Machine-learned estimates follow: all values approximate what the named method would give, and none is a calculation or measurement. Some random noise has been added.

According to ML-HSE06, the association energy for neutral defects (positive = bound) for the Cᵢ-Oᵢ complex in c-boron nitride equals about 3.3 eV.
The table lists the ML-HSE06 E_bind (positive if bound) for neutral pair from neutral constituents for La on Hf's site next to vanadium on Hf's site in monoclinic HfO2 (P21/c) as about 4.9 eV.
Estimated binding energy (positive if they attract) (between neutral defects) for a C substitutional on Te next to Pd at an interstitial site in zincblende zinc telluride (ML-HSE06): about 2.0 eV.
Going by ML-HSE06, the binding energy (positive if they attract) (between neutral defects) for an O–Be defect pair (O_i–Be_Ce) in ceria (cerium dioxide) should be 0.82 eV.
The ML-HSE06 value of the pairing energy (> 0 is attractive) for neutral pair from neutral constituents for a F–O defect pair (FAs–OAs) in CuAu-I ordered In$_{0.5}$Ga$_{0.5}$As (ordered mixed crystal) is 0.5 eV.
ML-HSE06 | a complex of a sodium interstitial defect and oxygen incorporated on the sulfur sublattice (Na$_\text{i}$–O$_\text{S}$) in 2H-tungsten(IV) sulfide (#194) | binding energy (positive if they attract) (between neutral defects) | 1.0 eV
Turning to the As–Cu complex (As_C–Cuᵢ) in diamond (C), the ML-HSE06 binding energy (positive if they attract) (between neutral defects) amounts to 1.4 eV.
Going by ML-HSE06, the pair binding energy for neutral pair from neutral constituents (energy cost of separating the pair) for the Br–Li complex (Br_N–Li_i) in aluminum nitride AlN should be 0.5 eV.
This section concerns the (H$_{\mathrm{O}}$ + Zr$_{\mathrm{Ti}}$) complex in tetragonal SrTiO$_{3}$ (#140), whose pairing energy (> 0 is attractive) for neutral pair from neutral constituents in ML-HSE06 is 0.18 eV.
For a Hf-for-La substitution complexed with a Si-for-O substitution in hexagonal La₂O₃ (P-3m1, #164), the ML-HSE06 Eb for neutral defects (positive if bound) is 2.79 eV.
The ML-HSE06 value of the pair binding energy (> 0 is attractive) for neutral defects for In at the Sn position next to As at the O position in cassiterite (stannic oxide) is about 1.3 eV.
The value we adopt for the ML-HSE06 pair binding energy (neutral pair from neutral constituents, positive if bound) of Ta on La's site next to interstitial C in hexagonal La2O3 (P-3m1) is 4.0 eV.
Within the ML-HSE06 approximation, the neutral-pair binding energy (positive when the pair is more stable than its separate neutral parts) for 1L-WSe₂ containing a single arsenic atom replacing Se and an added iron atom on top of the layer as nearest neighbours takes the value 1.6 eV.
For a palladium interstitial next to a chromium interstitial in cubic GaAs, ML-HSE06 gives the complex binding energy (positive means attraction) for neutral pair from neutral constituents as 0.9 eV.
The ML-HSE06 binding energy (positive if they attract) (between neutral defects) for interstitial H next to interstitial Ta in wurtzite AlN (P63mc) is 1.6 eV.
The ML-HSE06 number for the complex binding energy (neutral defects, energy released on pairing) of an interstitial cobalt atom neighboring an interstitial titanium atom in alpha-aluminum(III) oxide is about 1.3 eV.
Property: Eb (energy released on pairing) for neutral pair from neutral constituents; system: interstitial Mo next to interstitial Zr in hexagonal La2O3 (P-3m1); ML-HSE06 value: about 0.4 eV.
For a system consisting of Ti on Si's site next to interstitial F in ZrSiO4 (I41/amd), the ML-HSE06 complex binding energy (neutral defects, > 0 is attractive) is about 2.1 eV.
